Machine-learning estimates:

With ML-DFT (r2SCAN), we obtain for Sc$_2$Pd$_4$GaTa [P4/mmm] a Poisson's ratio of 0.405.

Calculations on V$_5$Fe$_6$Pd$_2$RuPt$_4$ [R3m] with ML-DFT (r2SCAN) yield a Poisson's ratio of 0.322.

With ML-r2SCAN+rVV10, we obtain for C$_3$H$_{19}$NLi$_2$Te$_{12}$P$_2$ [P-1] a Poisson's ratio of 0.298.

With ML-DFT (r2SCAN), we obtain for PdNb2Al6 [C2/m] a Poisson's ratio of 0.245.

Calculations on Nb$_2$PdSe$_2$S$_4$ [C2/m] with ML-r2SCAN+rVV10 yield a Poisson's ratio of 0.269.

With ML-r2SCAN+rVV10, we obtain for Li2P3W5S14 [P-1] a Poisson's ratio of 0.261.

Calculations on BaSc$_2$S [P4/nmm] with ML-DFT (r2SCAN) yield a Poisson's ratio of 0.269.

With ML-DFT (r2SCAN), we obtain for Hf$_4$Zn$_{18}$PdRu [P4/mmm] a Poisson's ratio of 0.299.

Calculations on Mg3Fe4CuSe6O26 [Amm2] with ML-r2SCAN+U yield a Poisson's ratio of 0.301.

With ML-DFT (r2SCAN), we obtain for Y2ZrN2 [Immm] a Poisson's ratio of 0.233.

With ML-DFT (r2SCAN), we obtain for Ta$_7$Ti$_2$VMo$_6$ [I4/mmm] a Poisson's ratio of 0.365.

Calculations on Zr$_4$MnNi$_4$P$_4$ [I4/m] with ML-DFT (r2SCAN) yield a Poisson's ratio of 0.259.

With ML-DFT (r2SCAN), we obtain for MgCoRhAl [F-43m] a Poisson's ratio of 0.229.

With ML-DFT (r2SCAN), we obtain for YIrPd$_6$ [P4/mmm] a Poisson's ratio of 0.340.

With ML-DFT (r2SCAN), we obtain for Mn$_3$NiGe$_3$ [Pnma] a Poisson's ratio of 0.239.

With ML-DFT (r2SCAN), we obtain for Ba$_2$NiIn$_8$ [P4/mmm] a Poisson's ratio of 0.251.

With ML-r2SCAN+U, we obtain for Rb$_2$Mn(SeO$_4$)F$_3$ [P2$_1$/c] a Poisson's ratio of 0.300.

Calculations on Y4Ni3Si [Pmm2] with ML-DFT (r2SCAN) yield a Poisson's ratio of 0.357.

Calculations on SrZnS$_2$ [P-4m2] with ML-DFT (r2SCAN) yield a Poisson's ratio of 0.344.

Calculations on CaTi$_4$Zn$_3$S$_4$O$_{24}$ [P-1] with ML-DFT (r2SCAN) yield a Poisson's ratio of 0.278.

Calculations on Ni$_2$TaIn [Fm-3m] with ML-DFT (r2SCAN) yield a Poisson's ratio of 0.352.

With ML-DFT (r2SCAN), we obtain for Ca$_3$La$_3$Ni$_3$P$_{13}$Ru$_{12}$ [P4/mmm] a Poisson's ratio of 0.257.

With ML-DFT (r2SCAN), we obtain for Ti$_{10}$Ga$_{10}$Fe$_{10}$Mo$_2$Ir$_5$Rh$_3$ [P-4m2] a Poisson's ratio of 0.278.

Calculations on AlGa$_3$Cu$_{12}$Pd$_4$Au$_4$ [P-62m] with ML-DFT (r2SCAN) yield a Poisson's ratio of 0.375.

With ML-DFT (r2SCAN), we obtain for Ru$_5$Nb$_2$O$_{12}$ [C2/m] a Poisson's ratio of 0.333.

With ML-r2SCAN+rVV10, we obtain for Nd3Tb2Bi3 [P63/mcm] a Poisson's ratio of 0.269.

Calculations on Mo$_2$CoIr$_5$ [Amm2] with ML-DFT (r2SCAN) yield a Poisson's ratio of 0.274.

With ML-DFT (r2SCAN), we obtain for LiCaAlF$_6$ [P-31c] a Poisson's ratio of 0.278.

With ML-DFT (r2SCAN), we obtain for Ba$_5$TiAl$_6$CdPd$_2$ [Pmmm] a Poisson's ratio of 0.272.

Calculations on Ba2PdH6 [Cmce] with ML-DFT (r2SCAN) yield a Poisson's ratio of 0.252.

Calculations on Ba3TiV3CoO12 [R-3] with ML-DFT (r2SCAN) yield a Poisson's ratio of 0.285.

With ML-DFT (r2SCAN), we obtain for Ir$_4$NiZn$_5$ [P4/mmm] a Poisson's ratio of 0.322.